Read every value below as a machine-learned estimate of what the stated method would give, not as a calculation or measurement. Some random noise has been added.

Based on surrogate DFT-r2SCAN, the relaxed interfacial work of separation for an interface holding 6.0 atoms of S per square nanometre between RuAl (110) and fluorite-type CaF2 (110) (remark: not checked against measurements) is estimated at 0.32 J/m2.
Entry for Sb (0001) on cubic perovskite-type KMgF3 (110) with 12.8 atoms of H per square nanometre trapped beneath the film (remark: not checked against measurements): surrogate DFT-r2SCAN relaxed work of separation = 0.07 J/m2.
According to surrogate DFT-r2SCAN, the relaxed work of separation (impurity left on the energetically preferred surface) for the Ir (001)/rutile-type RuO2 (110) interface after the addition of 11.5 atoms of C per square nanometre (remark: not checked against measurements) equals about 2.45 J/m2.
The table lists the surrogate DFT-r2SCAN relaxed work of adhesion for Ru (0001) on spinel-type MgGa2O4 (001) with 11.6 atoms/nm² of F between them (remark: not checked against measurements) as about 0.2 J/m2.
The surrogate DFT-r2SCAN functional places the work of separation for TiN (001) in contact with ZrO2 (210) (polar orthorhombic hafnia type) across an interface containing B at 12.1 atoms per nm² (remark: not checked against measurements) at about 1.22 J/m2.
Within surrogate r2SCAN+rVV10, the relaxed work of separation (impurity left on the energetically preferred surface) for the Sn (100)/Fe2P-type Pd2Si (10-11) boundary decorated with O at 0.86 monolayer coverage (remark: this method has passed no lab check, and failed one on pairs that react) comes to 1.5 J/m2.
The relaxed adhesion energy (work per area to split the interface, minimized over which surface keeps the impurity) that surrogate DFT-r2SCAN assigns to Re (0001) deposited over 2.8 atoms of Zr per square nanometre on molybdenum disilicide-type MoSi2 (001) (remark: not checked against measurements) is about 3.7 J/m2.
The short answer is that the surrogate r2SCAN+rVV10 relaxed work of separation (impurity left on the energetically preferred surface) for the Sn (100)/zircon-type ZrSiO4 (101) stack with a sheet density of 5.7e14 F atoms per cm² between the layers (remark: this method failed a lab check: a work of adhesion's change between two substrates) is 1.7 J/m2.
Surrogate r2SCAN+rVV10 puts the relaxed work of separation (impurity left on the energetically preferred surface) for a film of Pd (001) on B-terminated CuAl2-type Mo2B (001) with 0.89 ML of S at the interface (remark: this method has passed no lab check, and failed one on pairs that react) at about 2.0 J/m2.
For the work of separation (relaxed, with the impurity staying on whichever surface gives the lower energy) of an overlayer of Au (001) on Ru-terminated caesium chloride-type RuSi (111) with O at a coverage of 0.18 ML at the buried interface (remark: this method has passed no lab check, and failed one on pairs that react), surrogate r2SCAN+rVV10 yields 2.07 J/m2.
Within surrogate r2SCAN+rVV10, the separation energy per unit area (after relaxation, impurity kept on the side that minimizes the energy) for Au (001) deposited over Al at 0.80 monolayer coverage on FeSi-type CoSi (110) (remark: this method has passed no lab check, and failed one on pairs that react) comes to 2.45 J/m2.
What does surrogate DFT-r2SCAN give for the work of separation (relaxed separated slabs minus the joined interface, per unit area, with the impurity on its preferred side) of ζ-Fe2N-type W2C (111) covered first with 1.0e15 Cr atoms per square centimetre and then with RuAl (110) (remark: not checked against measurements)? about 4.2 J/m2.
For reference, the surrogate r2SCAN+rVV10 relaxed interfacial work of separation for Ti (0001) deposited over S at 0.50 monolayer coverage on rutile-type ZnF2 (100) (remark: this method has passed no lab check, and failed one on pairs that react) is 1.97 J/m2.
With exchange and correlation described by surrogate r2SCAN+rVV10, the separation energy per unit area (after relaxation, impurity kept on the side that minimizes the energy) for the Cr (110)/Zr-terminated 211 MAX-type Zr2SnC (0001) boundary decorated with 2.0e14 atoms/cm² of O (remark: this method has passed no lab check, and failed one on pairs that react) is 3.85 J/m2.
The surrogate r2SCAN+rVV10 prediction for the relaxed separation work of Ru (0001) deposited over B at a coverage of 0.85 ML on Zr-terminated aluminium diboride-type ZrB2 (0001) (remark: this method has passed no lab check, and failed one on pairs that react) is about 5.66 J/m2.
[surrogate DFT-r2SCAN] The work of separation (relaxed, with the impurity staying on whichever surface gives the lower energy) for the Li (110)/TaN-terminated ε-Fe2N-type Ta2N (-12-11) stack with N at a dose of 5.9e14 cm^-2 between the layers (remark: not checked against measurements) is about 1.6 J/m2.
Evaluating the work of separation after relaxation for the Pt (111)-on-rutile-type SnO2 (101) interface carrying an amount of H equivalent to 0.76 ML (remark: this method failed a lab check: a work of adhesion's change between two substrates) with surrogate r2SCAN+rVV10 gives 0.85 J/m2.
